These calculated values have been blurred a little, so none is exact.

If you need the binding energy of the complex (energy cost of separating the pair) for Zr_Hf^× + V_O^•• -> (Zr_Hf–V_O)^•• for the complex formed by a zirconium substitutional on hafnium and a vacancy on the oxygen sublattice (ZrHf–VO) in monoclinic HfO2, approximate PBE0 gives about -0.1 eV.
The binding energy of the complex (energy cost of separating the pair) for Fermi energy at mid-gap for the complex formed by a magnesium substitutional on aluminum and a sulfur substitutional on nitrogen (MgAl–SN) in w-AlN, according to approximate HSE, is 0.40 eV.
Approximate HSE puts the binding energy of the complex (energy cost of separating the pair) for F_O^• + V_O^•• -> (F_O–V_O)^••• for the complex formed by a fluorine substitutional on oxygen and a vacancy on the oxygen sublattice (FO–VO) in C-type Sc2O3 at about -0.12 eV.
Our approximate HSE estimate of the binding energy of the complex (energy cost of separating the pair) for Fermi energy at mid-gap for the complex formed by a nitrogen substitutional on oxygen and a vacancy on the oxygen sublattice (NO–VO) in ZnGaInO4 (#10, compositionally ordered alloy) is about 0.49 eV.
We consider the complex formed by a carbon substitutional on nitrogen and a carbon substitutional on silicon (CN–CSi) in beta-Si3N4, for which the approximate HSE binding energy of the complex (energy cost of separating the pair) for Fermi energy at the valence band edge is about 0.43 eV.
Using approximate HSE, we find that the binding energy of the complex (energy cost of separating the pair) for Fermi energy at mid-gap for the complex formed by an indium substitutional on gallium and a silicon substitutional on arsenic (InGa–SiAs) in zinc-blende GaAs is 0.00 eV.
For a system consisting of the complex formed by an aluminum substitutional on zinc and an aluminum substitutional on zinc (AlZn–AlZn) in ZnGaInO4 (#10, compositionally ordered alloy), the approximate HSE binding energy of the complex (energy cost of separating the pair) for Al_Zn^• + Al_Zn^• -> (Al_Zn–Al_Zn)^•• is about -0.71 eV.
The short answer is that the approximate HSE binding energy of the complex (energy cost of separating the pair) for In_Hf^• + Ti_Hf^× -> (In_Hf–Ti_Hf)^• for the complex formed by an indium substitutional on hafnium and a titanium substitutional on hafnium (InHf–TiHf) in m-HfO2 (remark: the host may rearrange around In_Hf–Ti_Hf(+1); the host may rearrange around In_Hf(+1)) is about 0.11 eV.
Result for the complex formed by a gallium-on-arsenic antisite and a zinc substitutional on gallium (GaAs–ZnGa) in zinc-blende GaAs, approximate HSE level, binding energy of the complex (energy cost of separating the pair) for Ga_As′ + Zn_Ga′ -> (Ga_As–Zn_Ga)′′: about -0.74 eV.
This section concerns Al on Ge's site next to interstitial H in rutile GeO2 (P42/mnm), whose binding energy of the complex (energy cost of separating the pair) for Fermi energy at the valence band edge in approximate HSE is about 0.9 eV.
Question: For the complex formed by a sulfur substitutional on phosphorus and a vacancy on the gallium sublattice (SP–VGa) in zinc-blende GaP (#216) (remark: v_Ga can rearrange into a lower defect), what is the binding energy of the complex (energy cost of separating the pair) for S_P^• + V_Ga′ -> (S_P–V_Ga)^× in approximate HSE? Answer: about 0.75 eV.
Checked the approximate HSE binding energy of the complex (energy cost of separating the pair) for N_Se^× + V_W^× -> (N_Se–V_W)^× for the complex formed by a nitrogen substitutional on selenium and a vacancy on the tungsten sublattice (NSe–VW) in 2H-WSe2 (remark: N_Se–v_W(0) is lower with its parts further apart) and got about 0.1 eV.
System: Ga on Si's site next to vanadium (V, which isn't a vacancy) on Si's site in 4H-SiC (P63mc); functional: approximate r²SCAN; binding energy of the complex (energy cost of separating the pair) for Ga_Si′ + vanadium_Si′ -> (Ga_Si–vanadium_Si)′′: about -0.33 eV.
In the approximate HSE description of the complex formed by an aluminum substitutional on silicon and a carbon substitutional on nitrogen (AlSi–CN) in Si2N2O (#36) (remark: the host may rearrange around Al_Si–C_N(+2)), the binding energy of the complex (energy cost of separating the pair) for Fermi energy at the valence band edge is 1.89 eV.
